The following values are all machine-learning estimates of the named functional's results, rather than calculations or measurements. Some random noise has been added.

If you need the binding energy (neutral pair relative to its separate neutral parts, positive if bound) for a single Bi atom replacing Hf immediately neighbouring Co on the Hf sublattice in HfO2 (Pca21), ML-estimated HSE06 gives 4.3 eV.
With exchange and correlation described by ML-estimated HSE06, the defect-defect binding energy for the nearest-neighbour configuration of the Te-on-O substitution and an extra F atom between lattice sites in bixbyite In2O3 (remark: all defects neutral) is 1.67 eV.
Going by ML-estimated HSE06, the defect-defect binding energy for the nearest-neighbour pair of the Pt_i defect and the Mg_Al substitutional defect in Al2O3 (R-3c) (remark: all defects neutral) should be 6.15 eV.
The ML-estimated HSE06 prediction for the pair binding energy (energy of the isolated neutral defects minus that of the neutral pair) of interstitial Pd and Sc occupying one Si site in adjacent positions in the β-Si3N4 lattice is about 3.8 eV.
The ML-estimated HSE06 data give the pairing energy (isolated neutral defects minus neutral pair, positive if bound) for interstitial Na and a vacancy left by a missing P atom in adjacent positions in the zinc-blende GaP lattice as about 1.6 eV.
The ML-estimated HSE06 prediction for the pair dissociation energy (energy needed to split the neutral pair into isolated neutral defects) of substitutional W on the Sc site in the first coordination shell of As at a site normally held by Sc in bixbyite Sc2O3 is about 1.3 eV.
Evaluating the binding energy (neutral pair relative to its separate neutral parts, positive if bound) for the first-neighbour pair formed by an extra Ru atom between lattice sites and interstitial Li in anatase TiO2 with ML-estimated HSE06 gives about 0.6 eV.
Result for the Sb-on-O substitution next to the N_i defect in monoclinic ZrO2, ML-estimated HSE06 level, binding energy (drop in energy from two distant neutral defects to one neutral pair): 3.2 eV.
The ML-estimated HSE06 result for the pairwise binding energy of wurtzite BeO containing Hf occupying one Be site and the S_i defect as nearest neighbours (remark: all defects neutral) is about 5.28 eV.
Our ML-estimated HSE06 estimate of the complex binding energy (sum of the two neutral formation energies minus that of the neutral pair) for Li at a site normally held by Zr with N at an interstitial site as its nearest neighbour in ZrSiO4 (I41/amd) is about 3.9 eV.
This section concerns the Ta_Sn substitutional defect in the first coordination shell of a single Mo interstitial in SnO2 (P42/mnm), whose pair stabilization energy (energy saved by combining two neutral defects into a neutral complex) in ML-estimated HSE06 is -0.2 eV.
The ML-estimated HSE06 number for the pair binding strength (energy by which the neutral pair lies below its separate neutral constituents) of the Re_Sn substitutional defect and the O monovacancy in adjacent positions in the rutile SnO2 lattice is about 0.5 eV.
Next is a complex of As substituting for F and a single O atom replacing F at nearest-neighbour separation in CaF2 (Fm-3m), where ML-estimated HSE06 puts the defect-pair binding energy (all species neutral, positive for attraction) at 2.9 eV.
Checked the ML-estimated HSE06 neutral-state binding energy for one Br atom in place of a host N atom as a nearest neighbour of interstitial Nb in β-Si3N4 and got about -0.2 eV.
The ML-estimated HSE06 number for the neutral-pair binding energy (positive when the pair is more stable than its separate neutral parts) of a defect pair in bixbyite Y2O3 with Co on the Y sublattice next to Na at an interstitial site is 1.40 eV.
Here the binding energy (separated minus paired, all defects neutral) for a pair of adjacent defects in hexagonal La2O3 comprising the Ca_La substitutional defect and the Br-on-O substitution is given by ML-estimated HSE06 as 4.5 eV.
